Neural-network predictions (not calculations)

- amorphous Ga7Sb6Se75Te12: ML-hybrid DFT (HSE06) (remark: a learned potential made the glass) predicted gap without tail states 1.60 eV
- amorphous Ge$_{51}$Se$_{39}$S$_{10}$: ML-hybrid DFT (HSE06) (remark: a learned potential made the glass) predicted gap without tail states 1.82 eV
- amorphous S$_{58}$Se$_{27}$As$_{15}$: ML-r2SCAN+D3 (remark: a learned potential made the glass) predicted gap without tail states 2.00 eV
- amorphous MgO-doped SiO$_{2}$ (16 mol% MgO): ML-DFT (r2SCAN) (remark: a learned potential made the glass) predicted gap with tail states 4.64 eV
- amorphous P$_{2}$O$_{5}$-Y$_{2}$O$_{3}$-SiO$_{2}$ (molar ratio 37.1:35.3:27.6): ML-DFT (r2SCAN) (remark: a learned potential made the glass) predicted gap with tail states 4.72 eV
- amorphous Te$_{73}$Sb$_{15}$S$_{12}$: ML-r2SCAN+D3 (remark: a learned potential made the glass) predicted gap without tail states 0.88 eV
- amorphous SiO$_{2}$-SrO-Ta$_{2}$O$_{5}$ (molar ratio 67.7:26.5:5.8): ML-DFT (r2SCAN) (remark: a learned potential made the glass) predicted gap with tail states 4.13 eV
- amorphous SiO$_{2}$-Sc$_{2}$O$_{3}$-Ta$_{2}$O$_{5}$ (molar ratio 67.5:21.2:11.3): ML-DFT (r2SCAN) (remark: a learned potential made the glass) predicted gap with tail states 4.07 eV
- amorphous Si88Ti12 oxynitride with 29% N: ML-hybrid DFT (HSE06) (remark: a learned potential made the glass) predicted gap with tail states 3.17 eV
- amorphous Ta$_{2}$O$_{5}$-Al$_{2}$O$_{3}$-SiO$_{2}$ (molar ratio 32:24.2:43.8): ML-DFT (r2SCAN) (remark: a learned potential made the glass) predicted gap with tail states 3.74 eV
- amorphous Al$_{2}$O$_{3}$-SrO-SiO$_{2}$ (molar ratio 29.9:46.8:23.4): ML-hybrid DFT (HSE06) (remark: a learned potential made the glass) predicted gap with tail states 5.05 eV
- amorphous Si68Mg29Ti3 oxide: ML-hybrid DFT (HSE06) (remark: a learned potential made the glass) predicted gap with tail states 4.80 eV
- amorphous Al$_{0.72}$Si$_{0.28}$O$_{1.13}$N$_{0.34}$: ML-DFT (r2SCAN) (remark: a learned potential made the glass) predicted gap with tail states 3.42 eV
- amorphous Ge10S50Se40: ML-r2SCAN+D3 (remark: a learned potential made the glass) predicted gap without tail states 2.03 eV
- amorphous Ga20Ge5As4Se71: ML-r2SCAN+D3 (remark: a learned potential made the glass) predicted gap without tail states 1.45 eV
- amorphous Si$_{0.97}$Sr$_{0.03}$O$_{1.61}$N$_{0.24}$: ML-hybrid DFT (HSE06) (remark: a learned potential made the glass) predicted gap with tail states 4.92 eV
- amorphous Se$_{64}$Sb$_{18}$Te$_{11}$Si$_{7}$: ML-r2SCAN+D3 (remark: a learned potential made the glass) predicted gap without tail states 1.24 eV
- amorphous Te$_{34}$As$_{34}$S$_{32}$: ML-r2SCAN+D3 (remark: a learned potential made the glass) predicted gap without tail states 1.31 eV
- amorphous Se$_{68}$Si$_{17}$S$_{10}$Ga$_{5}$: ML-r2SCAN+D3 (remark: a learned potential made the glass) predicted gap without tail states 1.78 eV
- amorphous SiO$_{2}$-Al$_{2}$O$_{3}$-La$_{2}$O$_{3}$ (molar ratio 78.8:19.4:1.8): ML-DFT (r2SCAN) (remark: a learned potential made the glass) predicted gap with tail states 4.48 eV
- amorphous Y$_{2}$O$_{3}$-SiO$_{2}$-La$_{2}$O$_{3}$ (molar ratio 37.1:60.1:2.8): ML-hybrid DFT (HSE06) (remark: a learned potential made the glass) predicted gap with tail states 5.62 eV
- amorphous As87Sr13 oxide: ML-hybrid DFT (HSE06) (remark: a learned potential made the glass) predicted gap with tail states 4.24 eV
- amorphous Si$_{0.74}$Al$_{0.26}$O$_{1.27}$N$_{0.4}$: ML-DFT (r2SCAN) (remark: a learned potential made the glass) predicted gap with tail states 3.91 eV
- amorphous Te$_{38}$As$_{32}$Se$_{11}$Ge$_{10}$Sb$_{9}$: ML-hybrid DFT (HSE06) (remark: a learned potential made the glass) predicted gap without tail states 1.48 eV
- amorphous Y$_{2}$O$_{3}$-doped SiO$_{2}$ (8.1 mol% Y$_{2}$O$_{3}$): ML-hybrid DFT (HSE06) (remark: a learned potential made the glass) predicted gap with tail states 6.03 eV
- amorphous Si82Ti18 oxide: ML-hybrid DFT (HSE06) (remark: a learned potential made the glass) predicted gap with tail states 5.19 eV
- amorphous Se$_{33}$As$_{26}$Ge$_{23}$Te$_{18}$: ML-r2SCAN+D3 (remark: a learned potential made the glass) predicted gap without tail states 1.30 eV
- amorphous Ta$_{2}$O$_{5}$-SrO-SiO$_{2}$ (molar ratio 28.2:43.6:28.2): ML-hybrid DFT (HSE06) (remark: a learned potential made the glass) predicted gap with tail states 5.03 eV
- amorphous Te$_{78}$Ga$_{18}$Ge$_{4}$: ML-hybrid DFT (HSE06) (remark: a learned potential made the glass) predicted gap without tail states 1.26 eV
- amorphous Se$_{36}$Sb$_{31}$As$_{17}$Si$_{16}$: ML-hybrid DFT (HSE06) (remark: a learned potential made the glass) predicted gap without tail states 1.72 eV
- amorphous As15Se85: ML-r2SCAN+D3 (remark: a learned potential made the glass) predicted gap without tail states 1.61 eV
- amorphous Si$_{0.75}$La$_{0.13}$Y$_{0.12}$O$_{1.23}$N$_{0.43}$: ML-DFT (r2SCAN) (remark: a learned potential made the glass) predicted gap with tail states 3.53 eV